AgYSe2 (space group #129) by ML-r2SCAN+rVV10 => enthalpy of formation -1.40 eV atom⁻¹
C6H12N2O5 (space group #15) by ML-r2SCAN+rVV10 => enthalpy of formation -0.57 eV atom⁻¹